| formula | space group | method | remark | predicted E_g [eV] |
|---|---|---|---|---|
| Pb2SbI | P21 | ML-hybrid DFT (HSE06) | - | 0.68 |
| RbAgBiF5 | C2/c | ML-hybrid DFT (HSE06) | - | 4.66 |
| AgCsPb2Rb2Sn2 | No. 59 | ML-G0W0 with spin-orbit coupling | - | 1.14 |
| Mg9MnP20Si10 | No. 82 | ML-DD-r2SCANH with spin-orbit coupling | - | 2.14 |
| Nd4As3Se | I4/mmm | ML-hybrid DFT (HSE06) | 4f levels left out | 0.00 |
| CdHf7O16Sr | No. 146 | ML-hybrid DFT (HSE06) | - | 5.48 |
| TaPO5 | P4/nmm | ML-hybrid DFT (HSE06) | - | 4.86 |
| C3N4 | No. 215 | ML-evGW0 | - | 8.78 |
| Br2HfI4Rb2 | No. 6 | ML-hybrid DFT (HSE06) | - | 3.06 |
| CaF2HRb | No. 62 | ML-hybrid DFT (HSE06) | - | 5.95 |
| Sr12Sb7IO32 | P1 | ML-hybrid DFT (HSE06) | - | 3.43 |
| AlCuO4V | No. 74 | ML-hybrid DFT (HSE06) | - | 1.28 |
| BaSe4Zr | No. 15 | ML-hybrid DFT (HSE06) | - | 1.36 |
| Ag2In2Te3O | C2 | ML-hybrid DFT (HSE06) | - | 0.72 |
| K3PaPu2S6 | C2/m | ML-hybrid DFT (HSE06) | - | 0.00 |
| As7Ge4InRb2 | No. 8 | ML-DD-RSH-CAM with spin-orbit coupling | - | 0.90 |
| Ag2GeS3 | No. 36 | ML-hybrid DFT (HSE06) | - | 1.68 |
| HO5RbSi2 | No. 33 | an ML model of an optimally tuned hybrid with spin-orbit coupling | - | 9.22 |
| LiNa2O12Re3 | No. 82 | ML-hybrid DFT (HSE06) | - | 5.29 |
| P3Sr | No. 218 | ML-G0W0 with spin-orbit coupling | - | 1.46 |
| Se4Mg3Ag2 | C2/m | ML-hybrid DFT (HSE06) | - | 1.62 |
| Co5Nb4Sb5 | No. 82 | ML-hybrid DFT (HSE06) | - | 1.50 |
| Ag2InScTe4 | No. 2 | ML-HSE06+D3 | - | 1.18 |
| Ca3Hf3N8W | No. 166 | ML-hybrid DFT (HSE06) | - | 1.30 |